Compound	Functional	Remark	Electron barrier height [eV]
1L tin diselenide supported on palladium(100)	ML-r2SCAN+rVV10 with HSE06 band edges	this method failed a lab check	0.15
monolayer TiS3 on NbSe2	ML-r2SCAN+rVV10 with HSE06 band edges	this method failed a lab check	0.85
1L zirconium disulfide supported on antimony(01-12)	ML-r2SCAN+rVV10 with HSE06 band edges	this method failed a lab check	0.27
1L zirconium diselenide supported on Ti2CCl2	ML-r2SCAN+rVV10 with HSE06 band edges	this method failed a lab check	0.23
1L tin disulfide supported on Ti3C2Cl2	ML-r2SCAN+rVV10 with HSE06 band edges	this method failed a lab check	0.25
monolayer MoSi2N4 on Nb2CS2	ML-r2SCAN+rVV10 with HSE06 band edges	this method failed a lab check	1.90
monolayer BiOCl on Pb(111)	ML-r2SCAN+rVV10 with HSE06 band edges	this method failed a lab check	-0.34
monolayer BiOI on Mg(0001)	ML-r2SCAN+rVV10 with HSE06 band edges	this method failed a lab check	-0.56
monolayer GaTe on 1T-TaSe2	ML-r2SCAN+rVV10 with HSE06 band edges	this method failed a lab check	1.27
monolayer WS2 on RhTe2	ML-r2SCAN+rVV10 with HSE06 band edges	this method failed a lab check	1.12
1L platinum ditelluride supported on titanium disulfide	ML-r2SCAN+rVV10 with HSE06 band edges	this method failed a lab check	1.03
1L hafnium diselenide supported on tantalum nitride (110)	ML-r2SCAN+rVV10 with HSE06 band edges	this method failed a lab check	0.14